Machine-learning estimates, not calculations

estimated HSE06 predicts that a vacancy of O next to interstitial Ni in wurtzite ZnO (P63mc) has a binding energy (positive if they attract) (v_O(0) + Ni_i(0) → v_O–Ni_i(0)) of 0.53 eV. surrogate HSE06 predicts that the Zr-Si pair (Zr_Ga–Si_N) in wurtzite GaN has a binding energy (positive if they attract) (Si_N(-1) + Zr_Ga(+1) → Si_N–Zr_Ga(0)) of 0.45 eV. surrogate HSE06 predicts that the In-Ag pair (In_Si–Ag_Si) in diamond cubic Si has a binding energy (positive if they attract) (Fermi level at mid-gap) of 0.97 eV. ML-estimated HSE06 gives the N-Cd pair (N_P–Cd_Ga) in zinc-blende GaP (#216) a binding energy (positive if they attract) (Cd_Ga(-1) + N_P(0) → Cd_Ga–N_P(-1)) of 0.41 eV. ML-HSE06 predicts that the Sc-B pair (Sc_Sn–B_Sn) in cassiterite (SnO2) has a binding energy (positive if they attract) (B_Sn(0) + Sc_Sn(-1) → B_Sn–Sc_Sn(-1)) of 0.67 eV. estimated HSE06 predicts that the Y-Sc pair (Y_Hf–Sc_Hf) in HfZrO4 (#7) (alloy in an ordered configuration) has a binding energy (positive if they attract) (Sc_Hf(-1) + Y_Hf(-1) → Sc_Hf–Y_Hf(-2)) of -0.15 eV. ML-estimated HSE06 predicts that the Zn-B pair (Zn_Ga–B_Ga) in monoclinic Ga2O3 has a binding energy (positive if they attract) (Fermi level at the host's own trapped hole's level) of 0.23 eV. ML-HSE06 gives the Cl-N pair (Cl_i–N_O) in monoclinic ZrO2 (#14) a binding energy (positive if they attract) (N_O(+1) + Cl_i(+1) → N_O–Cl_i(+2)) of 1.2 eV. ML-estimated HSE06 predicts that Nb on Si's site next to O on N's site in beta-Si3N4 (P63/m) has a binding energy (positive if they attract) (Nb_Si(-1) + O_N(-3) → Nb_Si–O_N(-4)) of 0.95 eV. ML-estimated HSE06 predicts that the Cu-Ti pair (Cu_i–Ti_Hf) in monoclinic HfO2 (#14) has a binding energy (positive if they attract) (Ti_Hf(-2) + Cu_i(-1) → Ti_Hf–Cu_i(-3)) of -0.08 eV. ML-predicted HSE06 predicts that a defect pair of a vanadium interstitial defect and a F interstitial defect in C (#227) has a binding energy (positive if they attract) (Fermi level at the valence band's top) of 3.03 eV. ML-predicted HSE06 gives the Cu-As pair (Cu_La–As_O) in hexagonal La2O3 a binding energy (positive if they attract) (As_O(+5) + Cu_La(-2) → As_O–Cu_La(+3)) of 3.84 eV. ML-estimated HSE06 predicts that the Cl-Ti pair (Cl_i–Ti_B) in BN (#216) has a binding energy (positive if they attract) (Ti_B(+1) + Cl_i(+1) → Ti_B–Cl_i(+2)) of -0.08 eV. ML-HSE06 predicts that the Co-S pair (Co_i–S_C) in 4H-SiC has a binding energy (positive if they attract) (S_C(+1) + Co_i(0) → S_C–Co_i(+1)) of 0.99 eV. surrogate HSE06 predicts that In on Si's site next to Lu on Ge's site in zinc-blende SiGe (F-43m) (an ordered alloy) has a binding energy (positive if they attract) (In_Si(-1) + Lu_Ge(-1) → In_Si–Lu_Ge(-2)) of -0.42 eV. ML-estimated HSE06 predicts that Ge on Al's site next to Zn on Al's site in rhombohedral LaAlO3 (R-3c) has a binding energy (positive if they attract) (Ge_Al(+1) + Zn_Al(+1) → Ge_Al–Zn_Al(+2)) of -0.01 eV. ML-estimated HSE06 predicts that the Y-Ta pair (Y_Ce–Ta_Ce) in cubic CeO2 has a binding energy (positive if they attract) (between neutral defects) of 2.92 eV. estimated HSE06 gives the Fe-C pair (Fe_Al–C_O) in α-Al2O3 (#167) a binding energy (positive if they attract) (C_O(-1) + Fe_Al(0) → C_O–Fe_Al(-1)) of 1.28 eV. ML-HSE06 gives the Sn-Re pair (Sn_Zn–Re_Ga) in InGaZnO4 (#10) (alloy in an ordered configuration) a binding energy (positive if they attract) (Re_Ga(0) + Sn_Zn(+1) → Re_Ga–Sn_Zn(+1)) of 0.2 eV. ML-predicted HSE06 gives the N-Ga pair (N_i–Ga_Ge) in diamond-cubic Ge (#227) a binding energy (positive if they attract) (Fermi level at the conduction band's bottom) of 0.12 eV. surrogate HSE06 predicts that the Na-Te pair (Na_i–Te_O) in cubic In2O3 has a binding energy (positive if they attract) (between neutral defects) of 0.21 eV. ML-HSE06 gives N on P's site next to Sn on In's site in zinc-blende InP (F-43m) a binding energy (positive if they attract) (N_P(0) + Sn_In(+1) + 2 e⁻ → N_P–Sn_In(-1)) of 0.02 eV. ML-predicted HSE06 predicts that La on Zn's site next to P on Se's site in zinc-blende ZnSe (F-43m) has a binding energy (positive if they attract) (La_Zn(+1) + P_Se(-1) → La_Zn–P_Se(0)) of 0.62 eV. ML-estimated HSE06 predicts that Hf on Ga's site next to Mg on Ga's site in zinc-blende GaAs (F-43m) has a binding energy (positive if they attract) (Hf_Ga(+1) + Mg_Ga(-1) → Hf_Ga–Mg_Ga(0)) of 0.31 eV.